Sc2ZrTaOs4 (P4/nmm) was studied in ML-r2SCAN, where its enthalpy of formation equals -0.61 eV per atom.
Within ML-r2SCAN, Mg4AgTe5 (P3m1) is found to have an enthalpy of formation of -0.81 eV per atom.
SrLaPt (P4/mmm) was studied in ML-r2SCAN, where its enthalpy of formation equals -0.78 eV per atom.
Ba2CdIrO6 (Fm-3m) was studied in ML-r2SCAN, where its enthalpy of formation equals -1.94 eV per atom.